Calculated results with some random noise added

formula; space group; system; method; remark; E_b (> 0 is attractive) for (S_O-Cu_i)• from S_O× + Cu_i• [eV]
monoclinic HfO2; P21/c; S on O's site next to interstitial Cu; approximate DFT-HSE06; a level of S_O–Cu_i may be missing; 1.23